README: all listed values are machine-learned estimates of what the stated method would give and should not be cited as calculations or measurements. Some random noise has been added.

If you need the relaxed interfacial work of separation for a film of Bi(0001) on Al-ended Nb2AlC(0001) (211 MAX structure) with Mn at a coverage of 1.29 ML at the interface (remark: not checked against measurements), ML-estimated r2SCAN gives 1.6 J/m².
In this work, the relaxed separation work (lower of the values for leaving the impurity on the film or on the substrate) for an overlayer of Cr(110) on HfO2(111) (baddeleyite structure) with 8.2e14 Mg atoms per square centimetre at the buried interface (remark: not checked against measurements) at the ML-estimated r2SCAN level is about 1.1 J/m².
ML-estimated r2SCAN+rVV10 puts the relaxed separation work (lower of the values for leaving the impurity on the film or on the substrate) for Be(0001) on B-ended TaB2(0001) (aluminium diboride structure) with B at 5.2 atoms per nm² between them (remark: this method has passed no lab check, and failed one on pairs that react) at 1.8 J/m².
In the ML-estimated r2SCAN description of an interface holding 0.75 ML of F between RuAl(110) and WC-ended ζ-Fe2N-type W2C(110) (remark: not checked against measurements), the relaxed work of adhesion is 0.5 J/m2.
